# A fitted model's guesses for known or invented materials (not first-principles results)

amorphous W30Si8As62 (at.%) | ML-r2SCAN+rVV10 (remark: a learned potential made the glass) | mean coordination: 6.9
amorphous Ge40Si8Se20S32 (at.%) | ML-r2SCAN+rVV10 (remark: a learned potential made the glass) | mean coordination: 2.9
amorphous Mo66B34 | ML-r2SCAN (remark: a learned potential made the glass) | mean coordination: 11.8
amorphous Co80Zr10Fe10 | ML-r2SCAN (remark: a learned potential made the glass) | mean coordination: 12.6